README: all listed values are machine-learned estimates of what the stated method would give and should not be cited as calculations or measurements. Some random noise has been added.

The surrogate r2SCAN value of the work of separation after relaxation for the Cu(111)/MnP-type NiGe(210) boundary decorated with 11.0 atoms/nm² of Mn (remark: not checked against measurements) is about 2.7 J/m².
Applied to a complex of substitutional Cd and the Bi-on-Si substitution at nearest-neighbour separation in silicon, surrogate HSE06 gives the neutral complex binding energy as about 1.4 eV.
For substitutional S on the O site as a nearest neighbour of one F atom in an interstitial position in crystalline InGaZnO4, with Ga and Zn ordered in rows, the defect-pair binding energy (all species neutral, positive for attraction) at the surrogate HSE06 level of theory is -0.06 eV.
With surrogate r2SCAN, the dopant segregation energy for an interface between CaGe (CrB type) and Si(001) containing the Ni interstitial (remark: an idealized interface) is -0.47 eV.
If you need the neutral-state binding energy for the 1NN complex of a single Pd interstitial with F at an interstitial site in silicon, surrogate HSE06 gives 0.8 eV.
When the N_i defect at the junction of HfRh and Si(001) (remark: an idealized interface) is treated with surrogate r2SCAN, the best-site segregation energy (interface minus semiconductor interior) is -2.7 eV.
With surrogate r2SCAN, the relaxed film-substrate work of separation for Al-ended AlB2(0001) (aluminium diboride structure) coated with Al(001), with 3.2e14 Mg atoms per square centimetre at the boundary (remark: not checked against measurements) is 1.9 J/m2.
The value we adopt for the surrogate r2SCAN dopant segregation energy (best interface site relative to the semiconductor interior, negative if the interface is preferred) of the S_Ge substitutional defect at the interface that Ge(001) forms with Eu (bcc) (remark: an idealized interface) is -5.8 eV.
For a system consisting of the Cl_i defect added to a vacancy decorated with two Sb on adjacent substitutional sites in germanium (remark: all defects neutral), the surrogate HSE06 binding energy of the added interstitial is 2.30 eV.
The surrogate HSE06 total binding energy for a dopant-vacancy complex of composition As4V in Si (Fd-3m) (remark: all defects neutral) is 7.3 eV.
The surrogate r2SCAN data give the work of separation for the Mo(110)/TiN(110) (rock salt structure) junction incorporating Cl at 9.9 atoms per nm² (remark: not checked against measurements) as about 1.2 J/m2.
The surrogate r2SCAN result for the interface segregation energy (lowest-energy interface site minus semiconductor bulk site) of the RhSi (FeSi type)/Si(001) interface with one Ge atom in place of a host Si atom (remark: an idealized interface) is -0.22 eV.
